Estimates, from a fitted model

Table. ML-estimated band gap E_g [eV].
cerium titanium oxide Ce2Ti2O7 is 2.1
Li2Ta4O11 is 4.3
copper aluminum selenide Cu0.97Al1.03Se1.9 is 2.7
Sr0.8Ca0.2MnGe2O6 is 3.4
lead strontium telluride Pb0.93Sr0.07Te is 0.41
Sr2As3Se5O18 is 4.5
Zn0.67Mn0.33Ga2Se4 is 2.4
NaInSe0.26O1.74 is 3.0
Ibam Cs2S4Zn3 is 4.0
Pnma Bi0.46Sb1.54Se2.9S0.1 is 1.0
gallium silicide Ga0.04Si0.96 (Fd-3m) is 1.0
vanadium titanium oxide V1.88Ti0.12O5 (C2/c) is 2.1
thallium europium oxide TlEuO2 is 2.4
copper aluminum selenide Cu0.4Al0.9Se2.6 is 1.5
Lu0.97Gd0.03N is 1.7
Li0.5SnPb1.75S3.8O0.2 is 1.7
TlSbTeS is 0.68
CeHS is 1.6
zinc manganese oxide Zn0.88Mn0.12O is 3.3
F-43m In0.53Ga0.37Al0.1As0.2P0.8 is 1.8
Na2Ge3O7 is 4.6
Ba2SmIn0.25Sb0.75Se5 is 1.9
Cs3Pr3As4S16 is 2.4
CdSbSe is 0.9
Ba3Mn4Si2Se11 is 2.3
RbAg2As2.25In0.75Se6 is 1.6
Rh0.06Ne0.94 is 14.5
CdCH2O4 is 5.2
Li1.4Na0.6ZrTeO6 is 4.0
Ni2NF is 2.4
ordered Mg2.5Zn0.5Sb2 is 0.70
Cu2ZnGe0.68Si0.32S4 is 2.3